Surrogate-model predictions for possibly hypothetical materials (not calculations).

We ran ML-DFT-r2SCAN on Ba solute in Al at 700 K and found that its GB segregation free energy is -2.22 eV.

We ran ML-DFT-r2SCAN on Ca in Ru at 500 K and found that its GB segregation free energy is -1.18 eV.

We ran ML-DFT-r2SCAN on Sr in Ni at 500 K and found that its GB segregation free energy is -2.21 eV.

When Sc solute in Mo at 900 K is calculated with ML-DFT-r2SCAN, the GB segregation free energy is -0.47 eV.

When Fe solute in Cu at 750 K is calculated with ML-DFT-r2SCAN, the GB segregation free energy is -0.14 eV.

When Zr in Al at 850 K is calculated with ML-DFT-r2SCAN, the GB segregation free energy is -0.42 eV.

We ran ML-DFT-r2SCAN on Br solute in Ag at 900 K and found that its GB segregation free energy is -0.49 eV.

When Ir solute in Pt at 550 K is calculated with ML-DFT-r2SCAN, the GB segregation free energy is 0.04 eV.

When Tc solute in Mo at 550 K is calculated with ML-DFT-r2SCAN, the GB segregation free energy is -0.39 eV.

When O solute in Al at 550 K is calculated with ML-DFT-r2SCAN, the GB segregation free energy is -0.33 eV.

When Br solute in Cu at 500 K is calculated with ML-DFT-r2SCAN, the GB segregation free energy is -1.15 eV.

When Rh solute in Mo at 600 K is calculated with ML-DFT-r2SCAN, the GB segregation free energy is -1.25 eV.

When Al solute in Pd at 500 K is calculated with ML-DFT-r2SCAN, the GB segregation free energy is -0.18 eV.

We ran ML-DFT-r2SCAN on O solute in Ir at 700 K and found that its GB segregation free energy is -1.37 eV.

When Mg solute in Cu at 650 K is calculated with ML-DFT-r2SCAN, the GB segregation free energy is -0.46 eV.

When Sn in Cu at 400 K is calculated with ML-DFT-r2SCAN, the GB segregation free energy is -0.63 eV.